## Ru6RhSc5 [Immm]
ML-r2SCAN results
ω_p: 5.28 eV

## Sc8Y [I4/mmm]
ML-r2SCAN results
ω_p: 2.44 eV

## MnYbSi [Pnma]
ML-r2SCAN results
ω_p: 1.30 eV

## Ir2MgLaGe2 [P-3m1]
ML-r2SCAN results
ω_p: 4.68 eV

## Al3RhY3Ge2 [P-62m]
ML-r2SCAN results
ω_p: 2.81 eV

## Ga4La3 [Immm]
ML-r2SCAN results
ω_p: 2.31 eV

## OsPa3Cs2O12 [R-3m]
ML-r2SCAN results
ω_p: 0.55 eV

## CSbAs [C2/m]
ML-r²SCAN+rVV10 results
ω_p: 4.44 eV

## Fe2Mn3Ge3 [P2_1/m]
ML-r2SCAN results
ω_p: 3.17 eV

## Mn3Ta3La6As10N5 [P-6m2]
ML-r2SCAN results
ω_p: 1.64 eV

## SnIn11Mg8Ca4 [Immm]
ML-r2SCAN results
ω_p: 4.07 eV

## Mg2Nb5V3Ga5C5 [P212121]
ML-r2SCAN results
ω_p: 2.28 eV

## GaRh2 [Pnma]
ML-r2SCAN results
ω_p: 3.16 eV

## Ba2Pd6PtRh [C2/m]
ML-r2SCAN results
ω_p: 2.50 eV

## CuBaSi [Pnma]
ML-r2SCAN results
ω_p: 2.53 eV

## Zn4Co2Ag9P3 [P-62m]
ML-r²SCAN, from the Fermi surface results
average plasma frequency ω_p: 3.13 eV

## MnYSb3 [Pbcm]
ML-r2SCAN results
ω_p: 3.68 eV

## AlNiCa2O [P4/mmm]
ML-r²SCAN+rVV10 results
ω_p: 3.98 eV

## Pt13Fe39Ga5Al15 [R-3m]
ML-r2SCAN results
ω_p: 3.47 eV

## Co2La7Sb9As3 [R-3m]
ML-r²SCAN+rVV10 results
ω_p: 3.01 eV

## La5As4S [Immm]
ML-r2SCAN results
ω_p: 2.90 eV

## In2BaGe2 [I4/mmm]
ML-r2SCAN results
ω_p: 4.61 eV

## Rh2Te3 [P213]
ML-r2SCAN results
ω_p: 1.25 eV

## Au3Ni3Al14Er2 [P-3m1]
ML-r2SCAN results
ω_p: 4.09 eV

## ZrMg5Sc2 [I4/mmm]
ML-r2SCAN results
ω_p: 3.06 eV

## Pb3Ir2 [P3m1]
ML-r2SCAN results
ω_p: 3.05 eV

## Ti2Al2GaSe8 [Imm2]
ML-r2SCAN results
ω_p: 0.58 eV

## Ga5Fe2Y4 [P2/m]
ML-r²SCAN, from the Fermi surface results
average plasma frequency ω_p: 3.26 eV

## Ga4Cu3PdSr2 [P-4m2]
ML-r2SCAN results
ω_p: 5.18 eV

## CoAm2SbAg7 [R-3m]
ML-r²SCAN+U results
ω_p: 2.83 eV

## SrBa4Cu [Pmma]
ML-r2SCAN results
ω_p: 1.52 eV

## Pd4SnNi3In3Ti3Ba2 [P4mm]
ML-r2SCAN results
ω_p: 2.85 eV